Surrogate-model predictions

ML-r²SCAN+rVV10 gives Pnma PbBr2(100) on Fm-3m PbTe(110) a work of separation W<sub>sep</sub> of 0.28 J/m2.
ML-r²SCAN+rVV10 gives RbTmS<sub>2</sub>(0001) with a 1T'-MoTe<sub>2</sub>(001) overlayer (remark: this method failed a lab check: work of separation) a work of separation W<sub>sep</sub> of 0.26 J/m2.
ML-r²SCAN+rVV10 gives Li<sub>2</sub>Te(111) with a Fe<sub>3</sub>Si(110) overlayer (remark: this method failed a lab check: work of separation) a work of separation W<sub>sep</sub> of 0.8 J/m2.
ML-r²SCAN+rVV10 gives TlBiS<sub>2</sub>(10-14) with a CaIn<sub>2</sub>P<sub>2</sub>(10-10) overlayer a work of separation W<sub>sep</sub> of 0.7 J/m2.
ML-r²SCAN+rVV10 predicts that Fm-3m Ni(100) on Pmmn TaNi3(010) has a work of separation W<sub>sep</sub> of 4.49 J/m2.
ML-r²SCAN+rVV10 gives CdO(100) with a TiW(100) [bcc (100)] overlayer (remark: this method failed a lab check: work of separation) a work of separation W<sub>sep</sub> of 4 J/m2.
ML-r²SCAN+rVV10 gives LuPd(111) with a Na(110) overlayer a work of separation W<sub>sep</sub> of 1.15 J/m2.
ML-r²SCAN+rVV10 gives CaSO<sub>4</sub>(010) with a tetragonal HfO<sub>2</sub>(001) overlayer a work of separation W<sub>sep</sub> of 0.63 J/m2.
ML-r²SCAN+rVV10 gives C2/m Ni3Sn4(001) on P6/mmm LaGa2(10-12) a work of separation W<sub>sep</sub> of 1.95 J/m2.
ML-r²SCAN+rVV10 predicts that Ag<sub>2</sub>SiO<sub>3</sub>(001) with a Ta(100) overlayer (remark: this method failed a lab check: work of separation) has a work of separation W<sub>sep</sub> of 3.43 J/m2.
ML-r²SCAN+rVV10 gives Nb<sub>2</sub>AlC(0001) with a PmPo(100) overlayer a work of separation W<sub>sep</sub> of 2.44 J/m2.
ML-r²SCAN+rVV10 predicts that OsSi(100) with a Ba<sub>2</sub>ZrS<sub>4</sub>(001) overlayer has a work of separation W<sub>sep</sub> of 1.88 J/m2.
ML-r²SCAN+rVV10 predicts that KLaTe<sub>2</sub>(0001) with a trigonal SiO<sub>2</sub>(10-10) overlayer has a work of separation W<sub>sep</sub> of 0.94 J/m2.
ML-r²SCAN+rVV10 gives Cmcm VB(010) on Pm-3m NbO(110) a work of separation W<sub>sep</sub> of 2.59 J/m2.
ML-r²SCAN+rVV10 gives I4/mcm Mo2B(101) on P4/mmm MnPt(001) a work of separation W<sub>sep</sub> of 4.55 J/m2.
ML-r²SCAN+rVV10 predicts that Ca(001) on MgF2(110) (rutile structure) (remark: this method failed a lab check: a work of adhesion's change between two substrates) has a work of separation W<sub>sep</sub> of 0.64 J/m2.
ML-r²SCAN+rVV10 gives BeO(10-10) with a RbNdSe<sub>2</sub>(10-14) overlayer a work of separation W<sub>sep</sub> of 0.71 J/m2.
ML-r²SCAN+rVV10 gives Ta<sub>4</sub>N<sub>5</sub>(100) with a Nb<sub>6</sub>C<sub>5</sub>(110) overlayer a work of separation W<sub>sep</sub> of 2.84 J/m2.
ML-r²SCAN+rVV10 gives K<sub>2</sub>SO<sub>4</sub>(100) with an AlGaN<sub>2</sub>(100) [wurtzite (11-20)] overlayer a work of separation W<sub>sep</sub> of 0.64 J/m2.
ML-r²SCAN+rVV10 predicts that Al(001) on CaF<sub>2</sub>(110) (remark: this method failed a lab check: a work of adhesion's change between two substrates) has a work of separation W<sub>sep</sub> of 0.4 J/m2.
ML-r²SCAN+rVV10 predicts that KAuO<sub>2</sub>(011) with a TlF(100) overlayer has a work of separation W<sub>sep</sub> of 0.33 J/m2.
ML-r²SCAN+rVV10 gives R-3m PtCoO2(01-12) on I41/amd LuVO4(110) (remark: this method failed a lab check: work of separation) a work of separation W<sub>sep</sub> of 1.06 J/m2.
ML-r²SCAN+rVV10 gives Ti<sub>2</sub>GaC(10-10) with a 1T'-MoTe<sub>2</sub>(001) overlayer a work of separation W<sub>sep</sub> of 0.85 J/m2.
ML-r²SCAN+rVV10 gives Co<sub>2</sub>Al<sub>9</sub>(001) with a hexagonal C(0001) overlayer a work of separation W<sub>sep</sub> of 0.35 J/m2.